Properties predicted by machine learning (not calculations)

When Tm2GaSiSe4 (space group P-3m1) is calculated with ML-HSE06, the electronic permittivity is 6.8. We ran ML-HSE06 + spin-orbit coupling on the Ge0.96875Si0.03125/Ge0.1875Si0.8125 interface, pseudomorphic on Si(001) (remark: this method failed a lab check) and found that its electron barrier from the first layer into the second is -0.3 eV. When interstitial As in Pb3(AsO4)Br3 (space group P-6m2) is calculated with ML-r²SCAN with HSE06 band edges (remark: further charges may be stable), the transition level above valence band (0/-1) is 2.6 eV. When a Cl interstitial in In3AlP4 (space group P-43m) is calculated with an ML model of the study of a defect (r²SCAN, against HSE06's band edges) (remark: further charges may be stable), the defect's formation energy in mid-gap, under the growth that favours it is 3.2 eV. We ran ML-r²SCAN+rVV10 on Cr(110) on LaInO3(100) (orthorhombic perovskite structure) (remark: this method failed a lab check) and found that its work of separation is 2.9 J/m². We ran ML-r2SCAN on Ti on the Y site in Y2O3 (space group Ia-3) (remark: further charges may be stable) and found that its transition level above valence band (0/-1) is 5.1 eV. When ZrTeS (space group P3m1) is calculated with ML-r²SCAN+rVV10, the mean lattice thermal conductivity with one isotope of each element at 300 K by the Boltzmann equation in r2SCAN is 9 W/(m K). When amorphous 65.8SiO2·14.3La2O3·9.9K2O·9.9ZrO2 is calculated with ML-r2SCAN (remark: a learned potential made the glass), the static dielectric constant is 10.